ML-r²SCAN+rVV10 gives orthorhombic CsTlTbS$_3$ (Cmcm) an electron effective mass m$_e$* along the c direction of 0.68 m0.
ML-r²SCAN+rVV10 predicts that monoclinic Li$_2$LaBiSe$_4$ (P2/m) has an electron effective mass m$_e$* along the c direction of 0.50 m0.